Estimates, from a fitted model

Columns: ML-estimated volume per atom [Å³]; ML-estimated bulk modulus [gigapascals]; ML-estimated thermal conductivity [W/(cm K)]
YbB2Ag2 (I4/mmm) | 14.74, 120, 0.245
Mg3Cd6Sb5As9Si6 | 25.3, 61, 0.0205
intermetallic Ce5Sn2 | 31.0, 40, 0.0140
Pb3CrF9(H2O) | 13.59, 43, 0.0063
COSI2 (P21/c) | 28.7, 9, 0.0127
holmium cobalt iron oxide HoCoFe5O10 | 10.95, 180, 0.0472
TiP2O3F8 | 13.93, 15, 0.0179
intermetallic Mn9Fe2Ag8Ru18 | 14.43, 180, 0.247